Machine-learning estimates, not calculations

Q: What does estimated r2SCAN+rVV10 give for the BeS(111)B/RbHoO2(0001) interface?
A: The interface separation energy is 0.4 J/m2.

Q: What does estimated r2SCAN+rVV10 give for the Pd(110)/CaMg2N2(0001) interface (remark: this method failed a lab check: work of separation)?
A: The interface separation energy is 2.1 J/m2.

Task: estimate the estimated r2SCAN+rVV10 result for F-43m CuBr(110) on Fd-3m La2Zr2O7(110).
Answer: interface separation energy 0.5 J/m2

Q: What does estimated r2SCAN+rVV10 give for the Hf2Ge(101)/TaSi2(0001) interface?
A: The interface separation energy is 3.5 J/m2.

Task: estimate the estimated r2SCAN+rVV10 result for the HfIr3(100)/PtSe2(0001) interface.
Answer: interface separation energy 2.1 J/m2

Task: estimate the estimated r2SCAN+rVV10 result for the Be(10-10)/Hf2N2S(01-11) interface (remark: this method failed a lab check: work of separation).
Answer: interface separation energy 1.5 J/m2

Task: estimate the estimated r2SCAN+rVV10 result for the Ti2GaC(0001)/RuB2(100) interface.
Answer: interface separation energy 4.9 J/m2

Q: What does estimated r2SCAN+rVV10 give for the YRh2(100)/ScSb(100) interface?
A: The interface separation energy is 2.2 J/m2.

Task: estimate the estimated r2SCAN+rVV10 result for the Ta(110)/Sn(110) interface.
Answer: interface separation energy 2.9 J/m2

Q: What does estimated r2SCAN+rVV10 give for the Pt6Si5(001)/ScVO4(100) interface (remark: this method failed a lab check: work of separation)?
A: The interface separation energy is 1.1 J/m2.

Q: What does estimated r2SCAN+rVV10 give for the CuAu(101)/ZnSe2(100) interface (remark: this method failed a lab check: work of separation)?
A: The interface separation energy is 1.1 J/m2.

Task: estimate the estimated r2SCAN+rVV10 result for the MnGa(001)/Mo5Si3(110) interface.
Answer: interface separation energy 4.1 J/m2

Q: What does estimated r2SCAN+rVV10 give for Fm-3m Co(111) on I4/mcm Ta2Ni(211)?
A: The interface separation energy is 4.8 J/m2.

Q: What does estimated r2SCAN+rVV10 give for the HfMo2(110)/monoclinic BiVO4(010) interface (remark: this method failed a lab check: work of separation)?
A: The interface separation energy is 3 J/m2.

Task: estimate the estimated r2SCAN+rVV10 result for Fm-3m Co2FeSi(110) on Fd-3m Lu2Ti2O7(110) (remark: this method failed a lab check: work of separation).
Answer: interface separation energy 1.4 J/m2

Q: What does estimated r2SCAN+rVV10 give for Pt(111) bonded to MoN(0001) (remark: this method has passed no lab check, and failed one on pairs that react)?
A: The work of interfacial separation per unit area is 2.8 J/m2.

Task: estimate the estimated r2SCAN+rVV10 result for the TiGa3(112)/NbRh3(100) interface.
Answer: interface separation energy 4.2 J/m2

Q: What does estimated r2SCAN+rVV10 give for the HfGe2(021)/rhombohedral CuAlO2(01-12) interface (remark: this method failed a lab check: work of separation)?
A: The interface separation energy is 0.7 J/m2.

Q: What does estimated r2SCAN+rVV10 give for the Ti6Ge5(010)/ZnO(10-10) interface (remark: this method failed a lab check: work of separation)?
A: The interface separation energy is 1.9 J/m2.

Task: estimate the estimated r2SCAN+rVV10 result for the CaO(100)/SrPo(100) interface.
Answer: interface separation energy 0.6 J/m2

Task: estimate the estimated r2SCAN+rVV10 result for P63/mmc Pm(0001) on Fd-3m C(111) (remark: this method failed a lab check: work of separation).
Answer: interface separation energy 3.8 J/m2

Q: What does estimated r2SCAN+rVV10 give for P63/mmc Nb4AlC3(0001) on Fm-3m MgSe(100) (remark: this method failed a lab check: work of separation)?
A: The interface separation energy is 1.8 J/m2.

Q: What does estimated r2SCAN+rVV10 give for TiAl(101) bonded to OsB2(110) (remark: this method has passed no lab check, and failed one on pairs that react)?
A: The work of interfacial separation per unit area is 4.3 J/m2.

Q: What does estimated r2SCAN+rVV10 give for the CoPt(001)/BaSrTi2O6(110) [perovskite (100)] interface (remark: this method failed a lab check: work of separation)?
A: The interface separation energy is 1.9 J/m2.